# A fitted model's guesses for known or invented materials

With ML-HSE06 hybrid DFT, we obtain for BaAlP<sub>3</sub>C<sub>2</sub>O<sub>6</sub> in P-1 an ion-clamped dielectric constant of 2.97. With ML-HSE06 hybrid DFT, we obtain for In2RuO5 in P21/c an ion-clamped dielectric constant of 5.75. With ML-r2SCAN and r2SCAN+rVV10, we obtain for TcAlSi in I4mm an ion-clamped dielectric constant of 17.6. With ML-HSE06 hybrid DFT, we obtain for Mg<sub>2</sub>Ge (magnesium germanide) in I222 an ion-clamped dielectric constant of 14.3.